Within ML-r2SCAN+U, AgInTiO4 (C2/m) is found to have an estimated least direct gap of 1.97 eV. ZnGeSb$_{2}$ (#51) was studied in ML-r2SCAN+rVV10, where its highest plasma frequency equals 2.41 eV. Within ML-r2SCAN shifted to the HSE06 gap, CoCu$_{2}$Ge$_{2}$AsSe$_{4}$S$_{4}$ (#2) is found to have a direct absorption at 589 nm of 17.1 per μm. La2MgMnO6 (P21/c) (at 300 K) was studied in ML-r2SCAN+U, where its lattice thermal conductivity equals 4.7 W/(m K). ThOBr$_{2}$ (#11) was studied in ML-r2SCAN with spin–orbit coupling, where its conduction spin splitting equals 0.0 meV. Within ML-r2SCAN, Y$_{2}$In$_{2}$Ga (#12) is found to have a reflectance (633 nm) of 49.9 %. Within ML-r2SCAN+rVV10, Fe2Sc4O9 (P-3c1) is found to have a Young's modulus of 225 GPa. Li$_{3}$Lu$_{4}$LaAg$_{2}$O$_{10}$ (#166) was studied in ML-HSE06, where its estimated least direct gap equals 4.33 eV. CaReF6 (P312) was studied in ML-r2SCAN shifted to the HSE06 gap, where its birefringence at 589 nm equals 0.0096. CaMg$_{2}$Pd$_{3}$ (#123) was studied in ML-r2SCAN, where its reflectance (633 nm) equals 69.5 %. Within ML-r2SCAN+rVV10 and r2SCAN, Sr5OS4 (I4) is found to have a largest clamped film e31f of 0.167 C/m². Within ML-r2SCAN, TiPtP (#62) is found to have an interband ε2 (0.75 eV) of 29.5.